Estimated by a model fitted to DFT

Q: What does ML-predicted HSE06 give for a vacancy of Zr next to interstitial Cu in monoclinic ZrO2?
A: The Fermi-level-dependent binding energy at mid-gap is 3.69 eV.

Task: estimate the estimated HSE06 result for the N_S-Na_W pair in bulk 2H-WS2.
Answer: binding energy at E_F = the valence band's top 0.9 eV

Task: estimate the ML-estimated HSE06 result for Sr in place of one Ga atom beside a Be atom occupying a Ga site in zinc-blende GaAs.
Answer: binding energy (positive if they attract) (Be_Ga(-1) + Sr_Ga(0) → Be_Ga–Sr_Ga(-1)) 0.37 eV

Task: estimate the estimated r2SCAN result for mobile interstitial Bi in charge state +3 in In2O3 (Ia-3) (bixbyite).
Answer: migration barrier 1.59 eV